Estimates for ideal, clean interfaces

With surrogate r²SCAN+rVV10, we obtain for the NbTe<sub>4</sub>(111)/SiC<sub>2</sub>N<sub>4</sub>(111) interface (remark: this method failed a lab check: work of separation) a W<sub>sep</sub> of 0.78 J/m^2.
With surrogate r²SCAN+rVV10, we obtain for the Ti<sub>2</sub>N(210)/Ir(111) interface a W<sub>sep</sub> of 5.24 J/m^2.